Formula	Space group	System	Functional	Remark	Result
Cmcm hafnium digermanide (010) on top of Pnma strontium stannate (001)	-	-	ML-r²SCAN+rVV10 with HSE06 band edges	this method failed a lab check	electron injection barrier -0.09 eV
Al4Au2Fe3HfMoPd3 (0001) surface	R-3m	-	ML-DFT-r2SCAN	-	work function φ 4.58 eV
Nd3VO7	Cmcm	-	ML-DFT-HSE06	-	clamped-ion dielectric permittivity ε(∞) 4.86
triiron aluminide on an amorphous hafnium oxide substrate	-	-	ML-DFT-r2SCAN	a learned potential made the glass	work of separation W_sep without relaxation 2.33 J m⁻²
β-AlGaO3/β-In0.25Ga1.75O3 interface on β-In0.25Ga1.75O3(001)	-	-	an ML model of a dielectric-dependent hybrid + spin-orbit coupling	this method failed a lab check	conduction band discontinuity ΔE_c (positive if higher in β-In0.25Ga1.75O3) -0.97 eV
SrZr0.5Hf0.5O3/LaGa0.25Sc0.75O3 interface on PbZrO3(001)	-	-	an ML model of a dielectric-dependent hybrid + spin-orbit coupling	this method failed a lab check	valence band discontinuity ΔE_v (positive if higher in SrZr0.5Hf0.5O3) -0.52 eV
BiDy6Gd6O24Sb	P-62m	-	ML-DFT-r2SCAN	without LO-TO splitting	ω_max(Γ) 690 cm^-1
In(101) on Nb2C(01−12) (anti-CdI2 structure)	-	-	ML-r²SCAN+rVV10	this method failed a lab check	work of separation W_sep 2.72 J m⁻²
N3ScY2	P-3m1	-	ML-B3LYP	-	static ε_r 67
LaY3 (010) surface	Cmmm	-	ML-DFT-r2SCAN	-	surface energy 0.88 J m⁻²
Al2B12H10S6	P-1	-	ML-r²SCAN+rVV10	-	m_e* 2.00 m_e
Cu3Na5O12Ti4 (100) surface	C2/m	from the bulk band edges	ML-DFT-r2SCAN	-	ionization potential (IP) 3.52 eV
ZnS0.25Te0.75/indium phosphide interface on ZnTe(001)	-	-	ML-HSE06 + spin-orbit coupling	this method failed a lab check	conduction band discontinuity ΔE_c (positive if higher in InP) -0.69 eV
copper tantalum telluride (Cu3TaTe4)	Fmm2	(100) surface plane, from the bulk band edges	ML-DFT-HSE06	-	ionization potential (IP) 4.89 eV
CGePr2Se2Zr2 (10-14) surface	R-3m	-	ML-r²SCAN+rVV10	-	work function φ 3.24 eV
Ba0.5Sr0.5TiO3/potassium niobate interface on AgNbO3(001)	-	-	an ML model of a dielectric-dependent hybrid + spin-orbit coupling	this method failed a lab check	valence band discontinuity ΔE_v (positive if higher in Ba0.5Sr0.5TiO3) 0.29 eV
a-SiO2/(Ba,Ga)O_x/a-HfO2 (Ba:Ga = 75:25 in the interlayer)	-	-	ML-DFT-r2SCAN	a learned potential made the glass; this method failed a lab check; the HfO2 is largely crystalline	V_t shift -1.064 V
O8P2RbTa	C2/m	-	ML-DFT-r2SCAN	-	static ε_r 9.0
AgAuGa2Se4	I-4	-	ML-r²SCAN+rVV10	-	predicted electronic band gap 0.22 eV
F9K4O4PTi2	P21/c	Ti vacancy (V_Ti), in the growth limit that most favours this defect	ML-r²SCAN with HSE06 band edges	further charges may be stable	formation energy ΔE_f with the Fermi level at the center of the bandgap 4.55 eV
amorphous Si60Al26Sc14 oxynitride with 32% N	-	-	ML-DFT-r2SCAN	a learned potential made the glass	formation energy per atom (ΔE_f) -2.41 eV atom⁻¹
bilayer FePS4	-	-	ML-r²SCAN+rVV10	this method failed a lab check	ideal work of separation 0.234 J m⁻²
omega-hafnium metal	-	Zn as a dilute alloying solute	ML-DFT-r2SCAN	-	heat of solution ΔH_sol from the pure element 0.07 eV
BaSe4SnZn	P31	-	ML-HSE06 with spin-orbit coupling where it matters, over all directions	-	m_e* 0.37 m_e
4H-SiC–amorphous Hf0.5Sc0.5O1.27N0.32 interface	-	-	ML-r²SCAN with hybrid band edges	a learned potential made the glass; this method failed a lab check	CBO (barrier for electrons) 0.28 eV
Ca2Ag4H6Au3	Cmce	(100) surface	ML-r²SCAN+rVV10	-	surface energy 0.85 J m⁻²
I4/mcm dimolybdenum boride (211)/P-62m Pd2Ge(10-11) junction, coincidence cell 2	-	-	ML-r²SCAN+rVV10	this method failed a lab check	work of separation W_sep 3.69 J m⁻²
BaIr4La8	C2/m	one lanthanum and one barium atom with their lattice sites swapped, charge: 0	ML-DFT-r2SCAN	-	formation energy of a close antisite pair 0.10 eV
R-3m calcium cyanamide (01-12)/P4/mmm TaRu(101) junction	-	-	ML-r²SCAN+rVV10	this method failed a lab check	work of separation W_sep 1.62 J m⁻²
amorphous Tm2O3 on Si	-	-	ML-r²SCAN with hybrid band edges, after melting in r²SCAN	this method failed a lab check; 4f levels left out	CBO (barrier for electrons) 1.60 eV
Zn0.25Cd0.75Te/CdS0.0625Te0.9375 on CdSe0.75Te0.25(001)	-	-	ML-HSE06 + spin-orbit coupling	this method failed a lab check	conduction band discontinuity ΔE_c (positive if higher in CdS0.0625Te0.9375) -0.20 eV
TaCr2 on top of SiGe(100)	-	-	ML-r²SCAN with HSE06 band edges	this method failed a lab check	electron injection barrier 0.63 eV